README: all listed values are machine-learned estimates of what the stated method would give and should not be cited as calculations or measurements. Some random noise has been added.

We report the estimated r2SCAN segregation energy (final minus initial energy as the dopant leaves the semiconductor interior for the best interface site) for the C_i defect located at the Ge(111)/VSi$_{2}$ boundary (remark: an idealized interface) as -3.78 eV.
We report the estimated HSE06 E_bind for neutral defects (positive if bound) for the (Cl_i + Y_Ge) complex in diamond-cubic germanium (Fd-3m) as 2.2 eV.
Based on estimated HSE06, the capture energy (drop in energy on adding one neutral interstitial to the neutral cluster) for the Hf_i defect held at the vacancy-dopant cluster C4V in diamond cubic Si (Fd$\bar{3}$m, #227) is estimated at 5.9 eV.
The interfacial work of separation that estimated r2SCAN assigns to Cr(110) on Pb-ended tetragonal perovskite-structured PbTiO$_{3}$(100) with S at an areal density of 12.2 nm^-2 trapped beneath the film (remark: not checked against measurements) is 0.0 J/m2.
Within the estimated HSE06 approximation, the overall cluster binding energy (all species neutral, positive when more stable than the fully separated parts) for a dopant-vacancy complex of composition CTeV in diamond-cubic Ge (Fd-3m) takes the value 2.44 eV.
The short answer is that the estimated HSE06 neutral-pair binding energy (positive when the pair is more stable than its separate neutral parts) for 1L-MoS$_{2}$ in which the S monovacancy has captured an extra Ag atom on the monolayer is 2.4 eV.
In estimated r2SCAN, the relaxed work of separation associated with an interface holding S at 0.56 monolayer coverage between Ir(111) and Ti-ended 211 MAX-structured Ti$_{2}$AlN(0001) (remark: not checked against measurements) is 0.9 J/m2.
Result for interstitial Hf at the interface between YGe (CrB type) and Si(111) (remark: an idealized interface), estimated r2SCAN level, interface segregation energy (referenced to the dopant inside the semiconductor, negative if the best interface site attracts it): -1.52 eV.
Entry for the amorphous Ga$_{2}$O$_{3}$/Si$_{3}$Ge(001) heterointerface hosting an interstitial H atom (remark: an idealized interface; a learned potential made the glass): estimated r2SCAN energy of segregation (dopant at the optimal interface site minus dopant in the semiconductor) = -1.3 eV.
In the case of Ti on Ga's site next to interstitial Nb in β-Ga2O3 (C2/m), the pair binding energy (neutral defects, energy released on pairing) from estimated HSE06 is -0.20 eV.
The predicted segregation energy (best interface site versus semiconductor bulk, negative values favour pile-up) for one Be atom in place of a host Si atom placed at the TaSn$_{2}$-on-Si(001) interface (remark: an idealized interface), using estimated r2SCAN, is -1.5 eV.
Estimated r2SCAN+rVV10 predicts the work of adhesion (energy per area to part the interface into relaxed surfaces, leaving the impurity where the energy is lower) for the Nb(110)/fluorite-structured BaF$_{2}$(110) boundary decorated with N at a dose of 1.3e15 cm^-2 (remark: this method failed a lab check: a work of adhesion's change between two substrates) to be about 0.7 J/m2.
The estimated HSE06 number for the binding energy (positive if they attract) (between neutral defects) of the Li interstitial neighboring H at the O position in sinoite (disilicon dinitride oxide) is 2.68 eV.
